Surrogate-model predictions

crystal & method & remark & result \\
\hline
PdTe2(0001) (P-3m1)/CuAu(001) (P4/mmm) & ML-estimated r2SCAN+rVV10 & - & work of interfacial separation 1.98 J/m2 \\
TiAlN2(001) (P4/mmm) [rock salt (100)]/Pd13Te3(100) (Fd-3m) & ML-estimated r2SCAN+rVV10 & - & work of interfacial separation 2.64 J/m2 \\
YGe3(010) (Cmcm)/MnPt(001) (P4/mmm) & ML-estimated r2SCAN+rVV10 & - & work of interfacial separation 3.9 J/m2 \\
P-421c Pd4S(100) on Pm-3m SrTiO3(110) & ML-estimated r2SCAN+rVV10 & this method failed a lab check: work of separation & work of interfacial separation 1.23 J/m2 \\
R-3c Ni3C(10-14) on Fm-3m Ag(100) & ML-estimated r2SCAN+rVV10 & - & work of interfacial separation 2.68 J/m2 \\
Im-3m Ta(110) on I4/mcm Fe2B(101) & ML-estimated r2SCAN+rVV10 & - & work of interfacial separation 4.74 J/m2 \\
P4/mbm YB4(110) on Fm-3m Rh(111) & ML-estimated r2SCAN+rVV10 & - & work of interfacial separation 4.25 J/m2 \\
BaSnO3(100) (Pm-3m)/TiO2(100) (P42/mnm) & ML-estimated r2SCAN+rVV10 & - & work of interfacial separation 1.64 J/m2 \\
Cmc21 Ge2ON2(100) on Fm-3m K2O(111) & ML-estimated r2SCAN+rVV10 & - & work of interfacial separation 1.24 J/m2 \\
PdAs2(100) (Pa-3)/Pt2Si(112) (I4/mmm) & ML-estimated r2SCAN+rVV10 & - & work of interfacial separation 1.94 J/m2 \\
GaAs(110) (F-43m)/CaCN2(11-20) (R-3m) & ML-estimated r2SCAN+rVV10 & - & work of interfacial separation 0.81 J/m2 \\
HfSe3(001) (P21/m)/Mg2Si(111) (Fm-3m) & ML-estimated r2SCAN+rVV10 & - & work of interfacial separation 0.82 J/m2 \\
AlB2(10-12) (P6/mmm)/Co2AlSi2(01-11) (P-3m1) & ML-estimated r2SCAN+rVV10 & - & work of interfacial separation 2.53 J/m2 \\
ScSi(010) (Cmcm)/La2Hf2O7(110) (Fd-3m) & ML-estimated r2SCAN+rVV10 & this method failed a lab check: work of separation & work of interfacial separation 1.43 J/m2 \\
In(101) coating on SrF2(110) & ML-estimated r2SCAN+rVV10 & this method failed a lab check: a work of adhesion's change between two substrates & work of separation (WoS) 0.34 J/m2 \\
Pm-3m YbHg(100) on Fm-3m Rh2P(110) & ML-estimated r2SCAN+rVV10 & - & work of interfacial separation 3.12 J/m2 \\
Fe(110) (Im-3m)/BeTe(111)B (F-43m) & ML-estimated r2SCAN+rVV10 & this method failed a lab check: work of separation & work of interfacial separation 1.34 J/m2 \\
ScPd3(100) (Pm-3m)/IrO2(100) (P42/mnm) & ML-estimated r2SCAN+rVV10 & - & work of interfacial separation 3.91 J/m2 \\
Pm-3m Ti3AlC(100) on P6222 NbSi2(0001) & ML-estimated r2SCAN+rVV10 & - & work of interfacial separation 4.06 J/m2 \\
LiPd(10-11) (P-6m2)/Nb4N5(100) (I4/m) & ML-estimated r2SCAN+rVV10 & - & work of interfacial separation 2.01 J/m2 \\
ThNi2(10-11) (P6/mmm)/MgPd(110) (Pm-3m) & ML-estimated r2SCAN+rVV10 & - & work of interfacial separation 2.4 J/m2 \\
LaNi2(100) (Fd-3m)/CaSb2O6(10-12) (P-31m) & ML-estimated r2SCAN+rVV10 & this method failed a lab check: work of separation & work of interfacial separation 3.86 J/m2 \\
NiS(11-20) (R3m)/NiSi2(110) (Fm-3m) & ML-estimated r2SCAN+rVV10 & - & work of interfacial separation 1.92 J/m2 \\
Ba3P14(010) (P21/c)/MgAl2Se4(0001) (R-3m) & ML-estimated r2SCAN+rVV10 & - & work of interfacial separation 0.16 J/m2 \\